Surrogate-model predictions for possibly hypothetical materials (not first-principles results):

Within ML-HSEsol, Rh2GeSb2Te (P21) is found to have an estimated energy band gap of 0.49 eV. Within ML-DFT-HSE06, monoclinic MgLaAlS4 (P21/m) is found to have an estimated energy band gap of 2.45 eV. Within ML-DFT-HSE06, monoclinic MnRh2TeO8 (P2/m) is found to have an estimated energy band gap of 0.00 eV. Within ML-DFT-HSE06, monoclinic SrCr3Ga2Co2O10 (P21/c) is found to have an estimated energy band gap of 3.63 eV. monoclinic CsAgCdBr4 (P21/m) was studied in ML-DFT-HSE06, where its estimated energy band gap equals 3.47 eV. Within ML-DFT-HSE06, triclinic Fe4CoGa3W4O24 (P1) is found to have an estimated energy band gap of 3.10 eV. Within ML-DFT-HSE06, monoclinic sodium tetrachlorobismuthate (P2/c) is found to have an estimated energy band gap of 4.46 eV. Within ML-DFT-HSE06, monoclinic Cs2ThMo3O12 (Cc) is found to have an estimated energy band gap of 5.02 eV. Within ML-DFT-HSE06, monoclinic Ge2TeSe (Pm) is found to have an estimated energy band gap of 0.17 eV. orthorhombic LaRh3 (Fmm2) was studied in ML-DFT-HSE06, where its estimated energy band gap equals 0.00 eV. SnAl2O4 (P21) was studied in an ML model of an optimally tuned hybrid with spin-orbit coupling, where its estimated energy band gap equals 5.20 eV. rhombohedral AcSc(BO3)2 (R-3) was studied in ML-DFT-HSE06, where its estimated energy band gap equals 6.57 eV. orthorhombic Cd2ZnS3 (Cmc21) was studied in ML-HSEsol, where its estimated energy band gap equals 2.50 eV. orthorhombic lithium metastannate (Cmc21) was studied in ML-HSE06+D3, where its estimated energy band gap equals 4.27 eV. Zn2SiTe4 (I-4) was studied in ML-G0W0 with spin-orbit coupling, where its estimated energy band gap equals 1.74 eV. monoclinic Y31InO32(O2)16 (Cm) was studied in ML-DFT-HSE06, where its estimated energy band gap equals 5.14 eV. hexagonal thulium(III) hydride (P-3c1) was studied in ML-DFT-HSE06 (remark: 4f levels left out), where its estimated energy band gap equals 0.14 eV. Within ML-DFT-HSE06, monoclinic CaGeAs (P21/c) is found to have an estimated energy band gap of 0.08 eV. triclinic Ag2Cu4O4(SeO3) (P-1) was studied in ML-DFT-HSE06, where its estimated energy band gap equals 2.09 eV. Ba2ZrO4 (P21/c) was studied in ML-DFT-HSE06, where its estimated energy band gap equals 5.38 eV. hexagonal TaNb2Mn9 (P63/m) was studied in ML-DFT-HSE06, where its estimated energy band gap equals 0.00 eV. Within ML-DFT-HSE06, CdIn3Si4BiAs3 (Imm2) is found to have an estimated energy band gap of 0.00 eV. trigonal NaLiSiF6 (P312) was studied in ML-DFT-HSE06, where its estimated energy band gap equals 10.18 eV. Within ML-DFT-HSE06, cubic CdCu3O4 (Pm-3n) is found to have an estimated energy band gap of 2.28 eV. rhombohedral Mg2Ga2Sn2O7 (R-3m) was studied in ML-DFT-HSE06, where its estimated energy band gap equals 3.10 eV. monoclinic KCaMgSbO (Pm) was studied in ML-DFT-HSE06, where its estimated energy band gap equals 1.78 eV. Within ML-DFT-HSE06, tetragonal Rb2ErInCl6 (I4/m) (remark: 4f levels left out) is found to have an estimated energy band gap of 4.33 eV. Within ML-DFT-HSE06, tetragonal Ca2HfTiN4 (P4mm) is found to have an estimated energy band gap of 1.53 eV. Within ML-DFT-HSE06, rhombohedral Be2(NH3)B2N2F4 (R3) is found to have an estimated energy band gap of 5.90 eV. rhombohedral Ca4GeTe5 (R-3m) was studied in ML-DFT-HSE06, where its estimated energy band gap equals 2.13 eV. BaMgMoO5 (P21/c) was studied in ML-DFT-HSE06, where its estimated energy band gap equals 4.29 eV. MnCoNa2 (Pmc21) was studied in ML-DFT-HSE06, where its estimated energy band gap equals 0.00 eV.